Machine-learning estimates (not calculations)

1. Sr6SeTe5 (space group No. 12), Te self-interstitial (Te_{i}): ML-DFT-HSE06 (remark: further charges may be stable) charge-state transition level (1+/0) referenced to the VBM 0.3 eV